Output of a DFT surrogate for real and hypothetical materials (not simulated directly).

Calculations on SrFeTi(PO₄)₃ [R3c] with ML-HSE06, on the structure from r²SCAN+U yield an electronic permittivity of 3.17.

Calculations on KSbOI₄ [P2₁] with ML-r²SCAN yield an electronic permittivity by r2SCAN of 5.02.

Calculations on FeSeO₄·H₂O [C2/c] with ML-r²SCAN+U and HSE06 yield an electronic permittivity of 2.88.

Calculations on Mn2(O3)(SO4) [Pmn21] with ML-r²SCAN+U and HSE06 yield an electronic permittivity of 4.01.

With ML-HSE06, we obtain for In₃MoPd₂F₁₈ [R3m] an electronic permittivity of 2.51.

With ML-HSE06, we obtain for Na₂BaCr₂O₈ [R-3m] an electronic permittivity of 3.12.

Calculations on CaSb₄Te₇ [P-3m1] with ML-HSE06 yield an electronic permittivity of 23.1.

With ML-r²SCAN0, we obtain for PtSi2O6 [P21/c] an electronic permittivity of 3.43.